Predictions of a model fitted to DFT for real and hypothetical materials.

When the RbHoS₂ (0001) [R3̄m]/C (100) [Fd3̄m] interface, coincidence cell 3 is calculated with ML-r2SCAN+rVV10 (remark: this method failed a lab check), the interface separation energy is 0.40 J/m².

When P63mc CdBr2(0001) [4H polytype] on Fm-3m K2O(111) is calculated with ML-r2SCAN+rVV10 (remark: this method failed a lab check), the interface separation energy is 0.24 J/m².

We ran ML-r2SCAN+rVV10 on the Th (111) [Fm3̄m]/TaB₂ (0001) [P6/mmm] interface (remark: this method failed a lab check) and found that its interface separation energy is 4.59 J/m².

We ran ML-r2SCAN+rVV10 on the Mo₂N (101) [I4₁/amd]/ZnSiO₃ (100) [C2/c] interface (remark: this method failed a lab check) and found that its interface separation energy is 2.64 J/m².

We ran ML-r2SCAN+rVV10 on the SiC (110) [F4̄3m]/K₂O (111) [Fm3̄m] interface (remark: this method failed a lab check) and found that its interface separation energy is 0.56 J/m².

When the AlInAs₂ (001) [P4̄m2] [zincblende (100)]/Mg₂Sn (111) [Fm3̄m] interface is calculated with ML-r2SCAN+rVV10 (remark: this method failed a lab check), the interface separation energy is 0.97 J/m².

We ran ML-r2SCAN+rVV10 on the CdZnTe₂ (100) [P4̄m2] [zincblende (110)]/CdS (101̄0) [P6₃mc] interface (remark: this method failed a lab check) and found that its interface separation energy is 0.42 J/m².

We ran ML-r2SCAN+rVV10 on the NbRh₃ (100) [Pm3̄m]/SrO₂ (001) [I4/mmm] interface (remark: this method failed a lab check) and found that its interface separation energy is 5.24 J/m².

We ran ML-r2SCAN+rVV10 on the BaBr₂ (001) [Pnma]/AlGaAs₂ (001) [P4̄m2] [zincblende (100)] interface (remark: this method failed a lab check) and found that its interface separation energy is 0.45 J/m².

We ran ML-r2SCAN+rVV10 on the PtCoO₂ (0001) [R3̄m]/MgCO₃ (101̄4) [R3̄c] interface (remark: this method failed a lab check) and found that its interface separation energy is 1.45 J/m².

We ran ML-r2SCAN+rVV10 on the FeP₂ (010) [Pnnm]/AlGaAs₂ (112) [P4̄m2] [zincblende (110)] interface (remark: this method failed a lab check) and found that its interface separation energy is 1.27 J/m².

We ran ML-r2SCAN+rVV10 on the TiSi (110) [Pnma]/MgAl₂O₄ (110) [Fd3̄m] interface (remark: this method failed a lab check) and found that its interface separation energy is 1.60 J/m².

We ran ML-r2SCAN+rVV10 on the As₂Te₃ (201) [C2/m]/Ba₄Ta₂O₉ (101̄0) [P6₃/m] interface (remark: this method failed a lab check) and found that its interface separation energy is 0.35 J/m².

We ran ML-r2SCAN+rVV10 on the NaBr (100) [Fm3̄m]/GaAs (110) [F4̄3m] interface, coincidence cell 2 (remark: this method failed a lab check) and found that its interface separation energy is 0.19 J/m².

When the BaZrO₃ (110) [Pm3̄m]/Ga₂Te₅ (101) [I4/m] interface is calculated with ML-r2SCAN+rVV10 (remark: this method failed a lab check), the interface separation energy is 0.81 J/m².

We ran ML-r2SCAN+rVV10 on the V₂GaC (0001) [P6₃/mmc]/Ge (100) [Fd3̄m] interface (remark: this method failed a lab check) and found that its interface separation energy is 3.45 J/m².